{"compound": "Ca2CoAlCr2O8", "space_group": "P2_1/c", "system": "(1 0 -2)-oriented surface, from the bulk band edges", "method": "ML-r2SCAN", "ionization potential (IP) [eV]": 4.74}
{"compound": "La2NiBi6O15", "space_group": "P-1", "method": "ML-r2SCAN", "static dielectric constant ε0": 32.8}
{"compound": "BiYO3", "space_group": "Ibca", "system": "neutral Bi vacancy (VBi), Bi-rich", "method": "ML-r2SCAN", "ΔEf [eV]": 4.97}
{"compound": "Cd0.4375Zn0.5625Se/In0.0625Al0.75Ga0.1875As on GaAs(001)", "method": "ML-HSE06+SOC", "remark": "this method failed a lab check", "hole barrier from the first layer into the second layer [eV]": -0.45}
{"compound": "Mg3Sc5Sn2Ge10", "space_group": "Cmmm", "method": "ML-PBEsol", "G-modulus [GPa]": 38.6}
{"compound": "GaN with an amorphous Nb0.7Er0.3O2.2 overlayer", "method": "ML-r2SCAN with hybrid band edges", "remark": "a learned potential made the glass; this method failed a lab check; 4f levels left out", "conduction-band offset ΔEc (insulator relative to the semiconductor) [eV]": 0.97}
{"compound": "Y3AlSb4", "space_group": "Pmn2_1", "system": "(0 1 0)-oriented surface", "method": "ML-r2SCAN+rVV10", "specific surface energy [J/m^2]": 0.77}
{"compound": "NiTiN2", "space_group": "I-42d", "method": "ML-r2SCAN", "bulk modulus B0 [GPa]": 182}